Estimated by a model fitted to DFT

[ML-estimated r²SCAN+rVV10] C49 ZrSi2(010) with a tetragonal ZrAl3(001) overlayer: interface separation energy = 3 J/m^2
[ML-estimated r²SCAN+rVV10] SiC(110) [F-43m] with a rhombohedral RbSmO2(10-14) overlayer: interface separation energy = 1.25 J/m^2
[ML-estimated r²SCAN+rVV10] rhombohedral In6WO12(0001) with an orthorhombic RuB2(100) overlayer (remark: this method failed a lab check: work of separation): interface separation energy = 1.8 J/m^2
[ML-estimated r²SCAN+rVV10] I-42d ZnGeP2(100) on R-3m KPrO2(10-14): interface separation energy = 0.77 J/m^2
[ML-estimated r²SCAN+rVV10] F-43m InSb(110) on R-3c PrAlO3(10-14): interface separation energy = 0.52 J/m^2
[ML-estimated r²SCAN+rVV10] P4/nmm TaMoN(001) on I4/mmm MoSi2(001): interface separation energy = 3.27 J/m^2
[ML-estimated r²SCAN+rVV10] P63/mmc Tc(10-10) on P42/ncm AuBr(001) (remark: this method failed a lab check: work of separation): interface separation energy = 0.9 J/m^2
[ML-estimated r²SCAN+rVV10] monoclinic Nb2Se(100) with a tetragonal TaAs(103) overlayer: interface separation energy = 1.61 J/m^2